Formula & Symmetry & Case & Theory & Remark & Result \\
\hline
Cu$_{13}$Si$_{2}$ & No. 63 & - & ML-DFT (r2SCAN) & - & Drude plasma frequency 5.82 eV \\
Ag2CuSiO4 & Cmm2 & - & ML-DFT (r2SCAN) & - & m$_{h}$* 3.3 m_e \\
amorphous P58H16Y26 at 2.272 g/cm³ & - & - & ML-r2SCAN+rVV10 & a learned potential made the glass & Young modulus 77 GPa \\
Zr3Ti6Mo2WN15 & Immm & - & ML-DFT (r2SCAN) & - & shear modulus 159 GPa \\
AlBeCuMgS$_{4}$ & No. 7 & Al antisite on the Mg site & ML-r2SCAN+rVV10 with HSE06 band edges & further charges may be stable & ε(0/1-) − E$_{v}$ 3.33 eV \\
amorphous SiO2/HfO2 with an oxide layer of 50% Gd and 50% Ti & - & - & ML-DFT (r2SCAN) & a learned potential made the glass; this method failed a lab check; the HfO2 is largely crystalline & ΔV$_{T}$ -0.221 V \\
melt-quenched amorphous (Bi$_{0.51}$Y$_{0.49}$)$_{2}$O$_{3}$ & - & - & ML-r2SCAN+rVV10 & a learned potential made the glass & density 6.97 g cm⁻³ \\
In$_{0.3125}$Ga$_{0.6875}$As$_{0.75}$P$_{0.25}$/GaAs heterostructure (substrate: GaAs(110)) & - & - & ML-HSE06 + spin-orbit coupling & this method failed a lab check & band offset CBM(GaAs) − CBM(In$_{0.3125}$Ga$_{0.6875}$As$_{0.75}$P$_{0.25}$) 0.10 eV \\